Properties predicted by machine learning.

Crystal, Functional, Remark, Electron barrier height [eV]
β-Ga₂O₃ (-201) with a Ni₃Ge overlayer, ML-r2SCAN with HSE06 band edges, this method failed a lab check, 0.65